Machine-learning estimates for possibly hypothetical materials:

With ML-r2SCAN+rVV10, we obtain for a-ZrO2-ZnO-La2O3-TiO2 (27 mol% ZnO, 24.7 mol% TiO2 and 12.4 mol% La2O3, balance ZrO2) (remark: a learned potential made the glass) a density ρ of 5.43 g/cm3.
Calculations on a-Zn0.83Hf0.17O1.17 with ML-r2SCAN+rVV10 (remark: a learned potential made the glass) yield a density ρ of 6.46 g/cm3.
Calculations on a-As24Bi22Sb31Te23 with ML-r2SCAN+rVV10 (remark: a learned potential made the glass) yield a density ρ of 6.29 g/cm3.
With ML-r2SCAN+rVV10, we obtain for a-Si0.97Ti0.03OxNy (N/(N+O) = 0.32) (remark: a learned potential made the glass) a density ρ of 2.60 g/cm3.
Calculations on a-S46Sb21Se33 with ML-r2SCAN+rVV10 (remark: a learned potential made the glass) yield a density ρ of 3.87 g/cm3.
With ML-DFT-r2SCAN, we obtain for B5Cu26Ti69 amorphous alloy (remark: a learned potential made the glass) a density ρ of 5.46 g/cm3.
With ML-r2SCAN+rVV10, we obtain for a-Lu2O3-Ta2O5-HfO2 (38.7 mol% HfO2 and 21.8 mol% Ta2O5, balance Lu2O3) (remark: a learned potential made the glass) a density ρ of 9.05 g/cm3.
Calculations on a-Ge0.87Zn0.13O1.87 with ML-r2SCAN+rVV10 (remark: a learned potential made the glass) yield a density ρ of 3.89 g/cm3.
Calculations on amorphous Ti71Ba29 oxide with ML-r2SCAN+rVV10 (remark: a learned potential made the glass) yield a density ρ of 4.42 g/cm3.
With ML-r2SCAN+rVV10, we obtain for a-Si0.77La0.23OxNy (N/(N+O) = 0.63) (remark: a learned potential made the glass) a density ρ of 3.93 g/cm3.
Calculations on a-As40Ge31Te29 with ML-r2SCAN+rVV10 (remark: a learned potential made the glass) yield a density ρ of 5.19 g/cm3.
Calculations on a-SnO2-TiO2-WO3 (36 mol% TiO2 and 27 mol% WO3, balance SnO2) with ML-r2SCAN+rVV10 (remark: a learned potential made the glass) yield a density ρ of 5.60 g/cm3.